Compound, Space group, Theory, Result
Ag8GeIr2, No. 12, ML-r²SCAN, modulus of the electron spin polarization P(EF) 1.9 %
Mn5NiSb2O12, C2/m, ML-r2SCAN+U shifted to the HSE06 gap, Δn (long-wavelength limit) 0.080
N5Nb3, No. 63, ML-r²SCAN, phonon free energy Fph(298 K) 53 meV/atom
Ba3RuPt5, Cmmm, ML-r²SCAN, mean phonon frequency 99 cm^-1
Al4CoCuRh2, No. 166, ML-r²SCAN, elastic stiffness constant C33 329 GPa
GeMg2Zn3, No. 166, ML-r²SCAN, hyperbolic bandwidth 0.000 eV
AuBa3Ni, No. 12, ML-r2SCAN+rVV10, 550 nm reflectance 48.7 %
CCl3, No. 148, ML-r2SCAN+U+rVV10, elastic stiffness constant C44 7.7 GPa